monoclinic FeCa13 [C2/c, monoclinic] was studied in ML-r2SCAN meta-GGA, where its imaginary part of the interband dielectric function at 1.25 eV equals 14.3. orthorhombic NdAg2GeSi [Ima2, orthorhombic] was studied in ML-r2SCAN meta-GGA, where its imaginary part of the interband dielectric function at 1.25 eV equals 22.9. Sr2Pd2Ag15 [R-3m] was studied in ML-r2SCAN meta-GGA, where its imaginary part of the interband dielectric function at 1.25 eV equals 16.0. Ba5MnIn2Bi8Pb [P4/nmm] was studied in ML-r2SCAN+rVV10, where its imaginary part of the interband dielectric function at 1.25 eV equals 13.7. Within ML-r2SCAN meta-GGA, Hf2IrN2 [I4/mmm] is found to have an imaginary part of the interband dielectric function at 1.25 eV of 5.22. Within ML-r2SCAN meta-GGA, trigonal Be3VSn2C2 [P3m1, trigonal] is found to have an imaginary part of the interband dielectric function at 1.25 eV of 23.2. orthorhombic Y2Zr3Sc29 [Cmmm, orthorhombic] was studied in ML-r2SCAN meta-GGA, where its imaginary part of the interband dielectric function at 1.25 eV equals 26.2. Within ML-r2SCAN meta-GGA, monoclinic CaHf2Zr3N6 [C2/m, monoclinic] is found to have an imaginary part of the interband dielectric function at 1.25 eV of 15.9. hexagonal YNi6Si4 [P-6m2, hexagonal] was studied in ML-r2SCAN meta-GGA, where its imaginary part of the interband dielectric function at 1.25 eV equals 22.4. Within ML-r2SCAN meta-GGA, tetragonal PtGa14 [P42/mnm, tetragonal] is found to have an imaginary part of the interband dielectric function at 1.25 eV of 78. hexagonal CaTa3Se6 [P63/mcm, hexagonal] was studied in ML-r2SCAN meta-GGA, where its imaginary part of the interband dielectric function at 1.25 eV equals 0.292. Within ML-r2SCAN+rVV10, tetragonal Bi9Sb5O5 [P4/n, tetragonal] is found to have an imaginary part of the interband dielectric function at 1.25 eV of 17.9.